# ML estimates for possibly hypothetical materials (not calculations)

ML-r²SCAN run on tetragonal Ba₅In₉SiAg₆Au₃ (P4/nmm) finished: daylight through a 10 nm film = 36.1 %
ML-r²SCAN run on tetragonal Pd₆InOs (P4/mmm) finished: daylight through a 10 nm film = 16.5 %
ML-r²SCAN run on Rh4CdZn4 (I4mm) finished: daylight through a 10 nm film = 27.0 %
ML-r²SCAN run on orthorhombic Ca₂Cu₅Au₅ (Pmmm) finished: daylight through a 10 nm film = 40.5 %
ML-r²SCAN run on monoclinic Cr₃Pt₄ (P2/m) finished: daylight through a 10 nm film = 17.0 %
ML-r²SCAN run on Y2PtCu4Ga3 (P-4m2) finished: daylight through a 10 nm film = 42.1 %
ML-r²SCAN run on monoclinic RuIr₅In₄ (C2/m) finished: daylight through a 10 nm film = 22.6 %
ML-r²SCAN run on orthorhombic CaLa₂GaPt₂Sn₃ (Amm2) finished: daylight through a 10 nm film = 24.0 %
ML-r²SCAN run on hexagonal ZrNi₂Ge₃ (P6/mmm) finished: daylight through a 10 nm film = 21.3 %
ML-r²SCAN run on W3Ti2Rh (P4/mmm) finished: daylight through a 10 nm film = 17.2 %
ML-r²SCAN run on Ca6PdAu (I4/mmm) finished: daylight through a 10 nm film = 60.4 %
ML-r²SCAN run on tetragonal Ru₂NiSi (P4/mmm) finished: daylight through a 10 nm film = 19.6 %
ML-r²SCAN run on orthorhombic Ba₂In₃Sb (Pmm2) finished: daylight through a 10 nm film = 29.8 %
ML-r²SCAN run on PaV3Se6 (P6322) finished: daylight through a 10 nm film = 47.8 %
ML-r²SCAN run on orthorhombic Y₆Mg₅Ag (Cmmm) finished: daylight through a 10 nm film = 31.0 %
ML-r²SCAN run on La4Ni7Sb6 (Im-3m) finished: daylight through a 10 nm film = 33.9 %
ML-r²SCAN run on cubic Mn₁₂Pt₉Au₁₀ (Pm-3n) finished: daylight through a 10 nm film = 21.3 %
ML-r²SCAN run on Ba2LaIn4GaAg3 (Cm) finished: daylight through a 10 nm film = 28.3 %
ML-r²SCAN run on monoclinic Zn₄CuPd₁₆Au₃ (C2/c) finished: daylight through a 10 nm film = 25.9 %
ML-r²SCAN run on tetragonal ScFe₂RuZn (P4/mmm) finished: daylight through a 10 nm film = 21.8 %
ML-r²SCAN run on rhombohedral Hf₂Sn₃W (R-3m) finished: daylight through a 10 nm film = 20.1 %
ML-r²SCAN run on tetragonal Co₃CdAl₄ (P4/mmm) finished: daylight through a 10 nm film = 28.7 %
ML-r²SCAN run on orthorhombic Ag₂CuIn (Pmmn) finished: daylight through a 10 nm film = 41.6 %
ML-r²SCAN run on NbV27S48 (Pca21) finished: daylight through a 10 nm film = 41.3 %